Approximate values: calculated results with some random noise added.

Next is bismuth occupying the phosphorus site at the boundary between the In0.5Al0.5P layer and the underlying In0.5Ga0.5P(001) (1.55×10¹⁴ per cm²), where approximate r2SCAN meta-GGA puts the segregation energy (from the interior of In0.5Ga0.5P) at about -0.03 eV.
The value we adopt for the approximate r2SCAN meta-GGA lowest energy found relative to the nearest pair (charge -2, 4.54 Å apart) of a complex of substitutional Sn on the Hf site and substitutional Mg on the Hf site in monoclinic hafnium oxide is 0.0 eV.
Applied to the β-(Al0.75Ga0.25)2O3/β-Al0.5In0.25Ga1.25O3 heterojunction on β-Al0.5Ga1.5O3(010), approximate dielectric-dependent hybrid + spin-orbit coupling gives the electron barrier from the first layer into the second as -1.23 eV.
Property: binding energy (positive if they attract) (between neutral defects); system: Be on Ga's site next to Zn on Ga's site in wurtzite GaN (P63mc); approximate HSE06 hybrid DFT value: 0.06 eV.
We consider a complex of an O self-interstitial and substitutional La on the Al site in α-alumina (#167), for which the approximate r2SCAN meta-GGA metastable transition level above valence band (-1/-2) is 3.16 eV.
Next is the Al0.3125Ga0.6875As0.9375P0.0625/AlAs heterojunction on AlAs(001), where approximate HSE06 + spin-orbit coupling puts the hole barrier from the first layer into the second at 0.46 eV.
Approximate r2SCAN meta-GGA | a solid solution of barium in molybdenum at a temperature of 650 K | segregation energy at the deepest site | -2.96 eV
